{"formula": "rhombohedral Ba3 Gd2 O8", "sg": "R-3m", "xc": "ML-r2SCAN+rVV10", "net magnetic moment μ [μ_B/atom]": 0.00}